Estimates for ideal, clean interfaces

Compound  Method  Remark  Result
P-3m1 Ni2In3(0001) on P-3m1 La2O3(0001)  estimated r²SCAN+rVV10  this method failed a lab check: work of separation  separation work 0.7 J m-2
tetragonal Nb5Se4(110)/fcc Au(110)  estimated r²SCAN+rVV10  -  separation work 1.38 J m-2
cubic Ca(110)/hexagonal YCuO2(11-20)  estimated r²SCAN+rVV10  this method failed a lab check: work of separation  separation work 1.25 J m-2
Fd-3m HfW2(111) on Cmcm CaAg(010)  estimated r²SCAN+rVV10  -  separation work 2.56 J m-2
CoAl(110) on SnO2(100) (rutile structure)  estimated r²SCAN+rVV10  this method failed a lab check: a work of adhesion's change between two substrates  ideal work of separation (W_sep) 2.76 J m-2
CrB-type TaB(010)/rhombohedral CdCl2(0001)  estimated r²SCAN+rVV10  this method failed a lab check: work of separation  separation work 1.54 J m-2
P42/n Zr3Ge(100) on Pm-3n Mo3Si(100)  estimated r²SCAN+rVV10  -  separation work 4.07 J m-2
tetragonal TaTe4(100)/orthorhombic V3B4(112)  estimated r²SCAN+rVV10  -  separation work 1.14 J m-2